Properties predicted by machine learning for known or invented materials (not simulated directly):

Calculations on BaMgSbCl (P4/nmm) with ML-HSE06 yield an estimated Eg of 1.61 eV.
With ML-r2SCAN+rVV10, we obtain for Na3Sc3SnSe8 (R-3m, #166) a static k value of 16.0.
Calculations on PtSi4P4 (I2_13, #199) with ML-HSE06 yield a high-frequency relative permittivity of 15.3.
With ML-r2SCAN+rVV10 with HSE06 band edges, we obtain for a zircon-type GdVO4 (110)/cubic HfO2 (111) heterostructure (remark: 4f levels left out) an Ev(GdVO4) - Ev(HfO2) of -0.93 eV.
Calculations on a-Bi24Sb54S22 with ML-r2SCAN with HSE06's shift (remark: a learned potential made the glass; this method failed a lab check) yield an estimated Tauc bandgap Eg of 0.39 eV.
Calculations on the In0.1875Ga0.8125As0.5625P0.4375–Al0.1875Ga0.8125As0.75Sb0.25 heterointerface, (001) orientation, at the in-plane lattice constant of In0.375Ga0.625As with ML-HSE06 with spin–orbit coupling (remark: this method failed a lab check) yield an Ec(Al0.1875Ga0.8125As0.75Sb0.25) - Ec(In0.1875Ga0.8125As0.5625P0.4375) of 0.13 eV.
With ML-r2SCAN+rVV10 with HSE06 band edges, we obtain for a hexagonal SrAgP (0001)/hexagonal BeO (11-20) heterostructure an Ev(SrAgP) - Ev(BeO) of 6.65 eV.
With ML-r²SCAN, we obtain for Ni5PtTe4 (Pm, #6) a bulk modulus K of 82 GPa.